Values estimated by a neural network for possibly hypothetical materials (not simulated directly).

compound & symmetry & theory & Pugh's ductility index (B/G) \\
\hline
Mo$_6$NbTa & Cmmm & ML-r2SCAN & 2.25 \\
PbSe$_3$ & P$\bar{4}$2$_1$m & ML-r2SCAN+rVV10 & 2.41 \\